ML-DFT (r2SCAN) predicts that rhombohedral CdBeTeSe [R3m, No. 160] has a shear modulus of 25 GPa. ML-DFT (r2SCAN) gives a BiNb gate on amorphous ZrO₂, with 4.5 O/nm² at the interface (remark: a learned potential made the glass) a unrelaxed work of separation of 2.1 J/m². ML-HSE06 + spin-orbit coupling predicts that the Al₀.₈₇₅Ga₀.₁₂₅As₀.₉₃₇₅P₀.₀₆₂₅/InₓGa₁₋ₓAs (x = 0.125) heterojunction grown on GaAs₀.₈₁₂₅Sb₀.₁₈₇₅(001) (remark: this method failed a lab check) has an electron barrier from the first layer into the second of -0.4 eV. ML-r2SCAN+rVV10 with HSE06 band edges predicts that ML α-In₂Se₃ (octahedral In down) in contact with NiAl(110) (remark: this method failed a lab check) has an electron barrier of -0.1 eV. ML-r2SCAN+rVV10 with HSE06 band edges predicts that TiRu(100) on a Si₂CN₄(100) substrate (remark: this method failed a lab check) has an electron barrier of 2.8 eV. ML-DFT (r2SCAN) predicts that triclinic Rh₂SiSe₅ [P1̄, No. 2] has an electronic permittivity by r2SCAN of 14. ML-r2SCAN+rVV10 predicts that a neutral missing K atom in orthorhombic KAgS [Pnma, No. 62] (K-rich) has a defect formation energy of 3.6 eV. ML-r2SCAN with HSE06's shift gives SnGeAsTe glass (atomic ratio Sn:Ge:As:Te = 41:15:6:38) (remark: a learned potential made the glass; this method failed a lab check) a predicted Tauc gap of 0.3 eV. ML-r2SCAN+rVV10 predicts that Ba28Mn3SbSe20 [P312] has an energy of formation of -1.8 eV/atom. ML-DFT (r2SCAN) predicts that Ba3CaAl2Zn6Ag4 [P4mm] has a phonon-limited resistivity at 300 K of 45 μΩ cm. ML-DFT (r2SCAN) gives rhombohedral BaCu₄P₁₀ [R3m, No. 160] a hole mass of 0.6 m_e. ML-r2SCAN+rVV10 predicts that ScGe₂(021)/TlInS₂(0001) (remark: this method failed a lab check) has a work of separation of 0.4 J/m². ML-r2SCAN+rVV10 with HSE06 band edges gives an O-on-S substitution in hexagonal cadmium monosulfide [P6₃mc, No. 186] (in the growth that favours it most) (remark: further charges may be stable) a formation energy with Fermi level in mid gap of 0.6 eV. ML-r2SCAN with HSE06's shift predicts that Li₂₄Si₂₁.₃O₅₄.₆ glass (remark: a learned potential made the glass; this method failed a lab check) has a predicted Tauc gap of 6.4 eV. ML-HSE06 + spin-orbit coupling gives the InₓGa₁₋ₓSb (x = 0.0625)/Hg₀.₃₁₂₅Cd₀.₆₈₇₅S₀.₃₇₅Se₀.₆₂₅ heterojunction grown on GaSb(001) (remark: this method failed a lab check) an electron barrier from the first layer into the second of -0.8 eV. ML-hybrid DFT (HSE06) gives amorphous Te56Y31Al13 oxide (remark: a learned potential made the glass) a predicted gap with tail states of 3.9 eV.